1. manganese(III) sulfate (P-1, no. 2), (1-10) slab, from the bulk band edges: ML-r²SCAN+U ionization energy 8.38 eV
2. BaNb₂O₃(VO₄)₂ (R-3c, no. 167), (01-114) slab, from the bulk band edges: ML-r2SCAN ionization energy 8.34 eV
3. ordered SnSe₀.₂₅Te₀.₇₅ (P-1, no. 2), (-112) slab, from the bulk band edges: ML-r²SCAN+rVV10 ionization energy 4.48 eV
4. Li3NbSe2S2 (Cmm2), (010) surface, from the bulk band edges: ML-r²SCAN+rVV10 ionization energy 6.01 eV
5. RbTaB2O6 (Pmn21), (110) surface, from the bulk band edges: ML-HSE06 ionization energy 7.18 eV
6. SrMgMnZnSe₄ (P-1, no. 2), (10-1) slab, from the bulk band edges: ML-HSE06 ionization energy 5.30 eV
7. AsN₂H (P2₁2₁2₁, no. 19), (001) slab, from the bulk band edges: ML-HSE06 ionization energy 7.03 eV
8. Mg₃Be₄ON₄ (R-3m, no. 166), (01-18) slab, from the bulk band edges: ML-HSE06 ionization energy 4.88 eV
9. 1:2 ordered perovskite Sr₃NiTa₂O₉, (01-12) slab, from the bulk band edges: ML-HSE06 ionization energy 6.36 eV
10. Al₂(B₃O₇)(OH) (Pnma, no. 62), (113) slab, from the bulk band edges: ML-r2SCAN ionization energy 8.29 eV
11. Zn₇H₁₂C₇S₂N₂Cl₂ (P3m1, no. 156), (11-20) slab, from the bulk band edges: ML-HSE06 ionization energy 6.38 eV
12. Mg₂Ge₃O₈ (C2/m, no. 12), (110) slab, from the bulk band edges: ML-r2SCAN ionization energy 7.97 eV
13. AgCd₂InS₄ (Cm, no. 8), (010) slab, from the bulk band edges: ML-HSE06 ionization energy 6.04 eV
14. KAuSe₅ (Ibam, no. 72), (121) slab, from the bulk band edges: ML-HSE06 ionization energy 5.62 eV
15. NaBeN (P6₃/mmc, no. 194), (10-10) slab, from the bulk band edges: ML-HSE06 ionization energy 2.73 eV
16. Si3As2S3 (Imm2), (101) surface, from the bulk band edges: ML-HSE06 ionization energy 6.04 eV
17. AgAl5Se8 (F-43m), (110) surface, from the bulk band edges: ML-r2SCAN ionization energy 5.51 eV
18. BeScAlTiO6 (Pna21), (110) surface, from the bulk band edges: ML-HSE06 ionization energy 7.98 eV
19. Zn₄P₆N₁₂S (I-43m, no. 217), (110) slab, from the bulk band edges: ML-HSE06 ionization energy 7.94 eV
20. TlInGa₂Se₄ (I422, no. 97), (211) slab, from the bulk band edges: ML-HSE06 ionization energy 5.23 eV
21. zinc metagermanate (Pm-3m, no. 221), (100) slab, from the bulk band edges: ML-r2SCAN ionization energy 6.72 eV
22. yttrium oxycyanamide (P-3m1, no. 164), (0001) slab, from the bulk band edges: ML-r2SCAN ionization energy 6.16 eV
23. Ni₃ZnO₄ (Pmn2₁, no. 31), (110) slab, from the bulk band edges: ML-r2SCAN ionization energy 5.39 eV
24. K₃Sr₂PaO₆ (C2/m, no. 12), (001) slab, from the bulk band edges: ML-r2SCAN ionization energy 2.28 eV
25. Bi₂Ni₂O₅ (P2₁2₁2, no. 18), (010) slab, from the bulk band edges: ML-HSE06 ionization energy 5.58 eV
26. V₂Bi₂O₆F₃ (P4/nmm, no. 129), (110) slab, from the bulk band edges: ML-r2SCAN ionization energy 5.52 eV
27. Al₂TeSe₂ (I4₁md, no. 109), (110) slab, from the bulk band edges: ML-HSE06 ionization energy 5.99 eV
28. MgUB₂O₇ (Pbcm, no. 57), (100) slab, from the bulk band edges: ML-HSE06 ionization energy 8.58 eV
29. CuP15 (P-1), (1-11) surface, from the bulk band edges: ML-r²SCAN+rVV10 ionization energy 5.25 eV
30. orthorhombic barium digermanide, (101) slab, from the bulk band edges: ML-r2SCAN ionization energy 3.43 eV
31. Sr₃Cu₂Sn₂O₅S₂ (I4/mmm, no. 139), (001) slab, from the bulk band edges: ML-HSE06 ionization energy 5.19 eV
32. Mg₂Mn(AsO₄)₂ (P2₁/c, no. 14), (011) slab, from the bulk band edges: ML-HSE06 ionization energy 7.61 eV